Machine-learning estimates for materials that may not exist (not simulated directly):

Nb3SiF in Cmcm by ML-DFT (r2SCAN) → mean linear thermal expansion at 300 K 7.8 ppm/K
monoclinic Na1 O2 Sb1 in C2/c, (100) facet by ML-DFT (r2SCAN) → ionization energy 4.86 eV
tetragonal Cu5 S2 Se1 in I4/mmm by ML-r²SCAN+rVV10 (remark: without LO-TO splitting) → highest zone-center phonon 324 cm⁻¹
tetragonal Ge₃H₁₀C₃O₃ in P-4 by ML-r²SCAN+rVV10 → formation energy -0.45 eV per atom
rhombohedral O5 Ru1 Zn1 in R-3c by ML-DFT (r2SCAN) → static dielectric constant 15.6
NaSr5Pa2SbP6 in P21/m, (10-1) surface by ML-r²SCAN+rVV10 → ionization energy 3.52 eV
Fm-3m GeTe(100) on 4H SiC(0001)A by ML-r²SCAN+rVV10 with HSE06 band edges → valence offset (film less substrate) 2.08 eV
orthorhombic Be2 Se1 Te1 in Pmn2₁, neutral Se vacancy, Se-rich growth conditions by ML-r²SCAN+rVV10 → formation energy 5.00 eV